These calculated values have been blurred a little, so none is exact

Crystal & Symmetry & System & Theory & Remark & Result \\
\hline
α-quartz SiO2 & - & C_O substitution next to a Li_i interstitial & approximate HSE06 & C_O–Li_i(+1) is lower with its parts further apart & binding energy of the +1 complex -0.73 eV \\
rhombohedral LaAlO3 & - & La vacancy & approximate HSE06 & - & thermodynamic charge transition level (+2/+1) from the valence band -0.06 eV \\
bixbyite In2O3 & - & Zn on In's site next to Zr on In's site & approximate HSE06 & - & ε(+1/0) measured down from the conduction band edge 2.21 eV \\
HfO2 & Pca21 & Ti replacing a Hf atom paired with a H atom at an interstitial site & approximate HSE06 & - & transition level above valence band (0/-2) 4.48 eV \\